Formula	Method	Remark	Young's modulus [GPa]
amorphous Zn47Sn31In22 oxide	ML-r²SCAN+rVV10	a learned potential made the glass	110
amorphous As41Nb6Te53	ML-r²SCAN+rVV10	a learned potential made the glass	21.1
Sb₆₅Te₁₈Se₁₇ glass	ML-r²SCAN+rVV10	a learned potential made the glass	26.1
amorphous Se74La20Zr6 oxide	ML-r²SCAN+rVV10	a learned potential made the glass	42.9